Estimated by a model fitted to DFT

baddeleyite (zirconium(IV) oxide), Ba_Zr-W_Zr complex | ML-estimated hybrid DFT (HSE06) | binding energy (positive if they attract) (between neutral defects) 4.46 eV
θ-aluminum(III) oxide, Si_Al-Ti_Al complex | ML-estimated hybrid DFT (HSE06) | binding energy (positive if they attract) (between neutral defects) 1.2 eV
3C-carborundum, Taᵢ migration, +2 charge state | ML-estimated DFT (r2SCAN) | migration barrier 1.87 eV
alpha-quartz SiO2 (space group P3221), Mg on Si's site next to a vacancy of Si | ML-hybrid DFT (HSE06) | binding energy (positive if they attract) (Mg_Si(0) + v_Si(0) → Mg_Si–v_Si(0)) 3.58 eV
wurtzite AlN (space group P63mc), As on Al's site next to B on Al's site | ML-hybrid DFT (HSE06) | binding energy (positive if they attract) (between neutral defects) 0.56 eV
HfO2 (space group Pca21), La on Hf's site next to interstitial O | estimated hybrid DFT (HSE06) | binding energy (positive if they attract) (La_Hf(0) + O_i(+2) → La_Hf–O_i(+2)) 0.88 eV
c-boron nitride, Se_N-Sn_B complex | ML-estimated hybrid DFT (HSE06) | binding energy (positive if they attract) (Fermi level at the valence band's top) -1.63 eV
diamond cubic elemental silicon (space group Fd3̄m, No. 227), Sb_Si-Naᵢ complex | ML-predicted hybrid DFT (HSE06) | binding energy (positive if they attract) (Fermi level at mid-gap) -0.39 eV
hexagonal gallium mononitride, Ca_Ga-Lu_Ga complex | ML-estimated hybrid DFT (HSE06) | binding energy (positive if they attract) (Ca_Ga(+1) + Lu_Ga(0) → Ca_Ga–Lu_Ga(+1)) 0.08 eV
ordered Hf₀.₅Zr₀.₅O₂ (space group Pc, No. 7), I_O-Ta_Zr complex, ordered alloy | estimated hybrid DFT (HSE06) (remark: shallow levels aren't counted) | transition level above valence band (+8/+6) 0.26 eV